These calculated values have been blurred a little, so none is exact.

The segregation energy from bulk Si0.25Ge0.75 obtained with approximate DFT (r2SCAN) for Sb_Ge or Sb_Si at the Ge/Si0.25Ge0.75(001) heterointerface (0.79×10¹⁴ cm⁻²) (remark: the alloy is an ordered stand-in) is -0.08 eV.
Note that the approximate DFT (r2SCAN) segregation energy from bulk Si0.5Ge0.5 for Cl as an interstitial at the interface of Si0.5Ge0.5 on Si(110) (1.19×10¹⁴ per cm²) (remark: the alloy is an ordered stand-in) is 0.0 eV.
Density functional theory with approximate DFT (r2SCAN) puts the segregation energy from bulk InP for Cu_i at the In0.5Ga0.5As/InP(001) heterointerface (1.43×10¹⁴ cm⁻²) at about -0.1 eV.
The approximate DFT (r2SCAN) result for the segregation energy from bulk In0.5Ga0.5As of Sb replacing As or P at the interface of In0.5Ga0.5As grown on InP(001) (0.72×10¹⁴ cm⁻²) is 0.0 eV.
Based on approximate hybrid DFT (HSE06), the impurity energy at the interface relative to the Ge interior for B in place of Ge or Si at the interface of Ge on Si(110) (1.59×10¹⁴ per cm²) is estimated at about 0.12 eV.
For Ge on (111) Si with In substitution for either Ge or Si at the interface (1.95×10¹⁴ cm⁻²), we find the approximate DFT (r2SCAN) impurity energy at the interface relative to the Si interior to be -0.40 eV.
Our approximate DFT (r2SCAN) estimate of the segregation energy from bulk GaSb for zinc substituted for gallium at the interface of InAs grown on GaSb(001) (1.33×10¹⁴ cm⁻²) is about -0.09 eV.
The approximate DFT (r2SCAN) number for the impurity energy at the interface relative to the Ge interior of interstitial Na at the Ge/Si0.25Ge0.75(001) interface (0.79×10¹⁴ cm⁻²) (remark: the alloy is an ordered stand-in) is about -0.06 eV.
